# ML estimates for materials that may not exist

When rhombohedral Sr2LaSb2 in R-3m is calculated with ML-r²SCAN+rVV10, the B0 is 30.4 GPa.
We ran ML-r2SCAN on Zn3GaAg4Pt8 in C2/m and found that its B0 is 179 GPa.
We ran ML-PBEsol on tetragonal Ca6Sm3Si8Mo3PdRu3 in I-4m2 and found that its B0 is 78 GPa.
We ran ML-r2SCAN on trigonal K2V2Cu5Se4S4 in P-3m1 and found that its B0 is 28.6 GPa.
When triclinic MnRe2H12 in P-1 is calculated with ML-r²SCAN+rVV10, the B0 is 35.6 GPa.
When monoclinic C14H16N2S4 in C2/c is calculated with ML-r²SCAN+rVV10, the B0 is 12.0 GPa.
When orthorhombic MgInScS4 in Imma is calculated with ML-r2SCAN, the B0 is 74 GPa.
When cubic ZnNpF6 in Fm-3m is calculated with ML-r2SCAN, the B0 is 88 GPa.